Machine-learning estimates, not calculations

| Formula | Method | Remark | Result |
|---|---|---|---|
| film of rhombohedral TeO3(01-12) on orthorhombic AlGaN2(010) [wurtzite (10-10)] | ML-r²SCAN+rVV10 | - | ideal work of separation (W_sep) 1.9 J m-2 |
| film of cubic SrHg(110) on cubic BaMoO3(111) | ML-r²SCAN+rVV10 | - | ideal work of separation (W_sep) 1.6 J m-2 |
| film of tetragonal V3S(110) on cubic AuZn(111) | ML-r²SCAN+rVV10 | - | ideal work of separation (W_sep) 2.3 J m-2 |
| film of cubic HoRh(110) on cubic TlCl(110) | ML-r²SCAN+rVV10 | this method failed a lab check: work of separation | ideal work of separation (W_sep) 1.2 J m-2 |
| I4/mcm Nb5Ge3(110) on Pm-3m RuAl(100) | ML-r²SCAN+rVV10 | - | ideal work of separation (W_sep) 5.7 J m-2 |
| Fm-3m NiSi2(111) on P42/mnm ZnF2(100) | ML-r²SCAN+rVV10 | this method failed a lab check: work of separation | ideal work of separation (W_sep) 0.9 J m-2 |
| film of orthorhombic Cr3C(011) on orthorhombic ZnGeN2(010) | ML-r²SCAN+rVV10 | this method failed a lab check: work of separation | ideal work of separation (W_sep) 3.6 J m-2 |
| film of cubic Ti3AlC(100) on tetragonal InGaP2(001) [zincblende (100)] | ML-r²SCAN+rVV10 | this method failed a lab check: work of separation | ideal work of separation (W_sep) 2.8 J m-2 |
| Cmcm Zr3AlN(010) on I4/mcm Pt3Ge(211) | ML-r²SCAN+rVV10 | - | ideal work of separation (W_sep) 5.3 J m-2 |
| film of hexagonal MoN(10-11) on hexagonal WC(10-11) | ML-r²SCAN+rVV10 | - | ideal work of separation (W_sep) 6.1 J m-2 |
| P42/mnm CrO2(110) on I-42d AgGaSe2(101) | ML-r²SCAN+rVV10 | this method failed a lab check: work of separation | ideal work of separation (W_sep) 1.1 J m-2 |
| film of tetragonal TiGa3(101) on orthorhombic ZrGe2(010) | ML-r²SCAN+rVV10 | - | ideal work of separation (W_sep) 2.7 J m-2 |
| film of hexagonal WSe2(0001) on cubic LiBr(100) | ML-r²SCAN+rVV10 | - | ideal work of separation (W_sep) 0.3 J m-2 |
| film of rhombohedral Ni3Se2(10-11) on cubic BeTe(110) | ML-r²SCAN+rVV10 | this method failed a lab check: work of separation | ideal work of separation (W_sep) 0.4 J m-2 |
| film of hexagonal Ru(10-11) on cubic AgSbF6(110) | ML-r²SCAN+rVV10 | this method failed a lab check: work of separation | ideal work of separation (W_sep) 1.2 J m-2 |
| film of cubic ZrRu(100) on cubic TmIn3(111) | ML-r²SCAN+rVV10 | - | ideal work of separation (W_sep) 3.4 J m-2 |
| film of cubic TiC(100) on orthorhombic Ir2Si(001) | ML-r²SCAN+rVV10 | - | ideal work of separation (W_sep) 2.9 J m-2 |
| R-3m B13C2(0001) on P4/mmm PdHg(110) | ML-r²SCAN+rVV10 | - | ideal work of separation (W_sep) 2.4 J m-2 |
| film of TaN(10-11) (P-6m2) on cubic Ni(100) | ML-r²SCAN+rVV10 | - | ideal work of separation (W_sep) 4.6 J m-2 |
| film of cubic ZrMo2(111) on tetragonal TiSb2(112) | ML-r²SCAN+rVV10 | - | ideal work of separation (W_sep) 4 J m-2 |
| film of hexagonal Mg(0001) on hexagonal HfB2(10-11) | ML-r²SCAN+rVV10 | - | ideal work of separation (W_sep) 2.2 J m-2 |
| Im-3m Ir3Ge7(100) on Fm-3m TbAs(100) | ML-r²SCAN+rVV10 | - | ideal work of separation (W_sep) 1.3 J m-2 |
| film of orthorhombic TaIrTe4(001) on hexagonal Hf(0001) | ML-r²SCAN+rVV10 | - | ideal work of separation (W_sep) 1.7 J m-2 |
| ilmenite-type MgTiO3(10−14)/Ca(111) interface | ML-r²SCAN+rVV10 | this method failed a lab check: a work of adhesion's change between two substrates | separation work 1.3 J m-2 |